Estimated by a model fitted to DFT

surrogate r²SCAN+rVV10 predicts that orthorhombic Pt<sub>2</sub>Ge<sub>3</sub>(001) on a cubic V<sub>3</sub>Ge(100) substrate has a work of separation of 3.2 J/m².

surrogate r²SCAN+rVV10 gives R-3m Ba2NF(01-12) on P-3m1 Nd2O2Se(0001) a work of separation of 0.5 J/m².